Predictions of a model fitted to DFT for materials that may not exist (not simulated directly)

| compound | symmetry | functional | offset of occupied surface levels above the VB edge [eV] |
|---|---|---|---|
| Ca4B2SN4(310) surface | Cmce | ML-DFT-r2SCAN | 0.274 |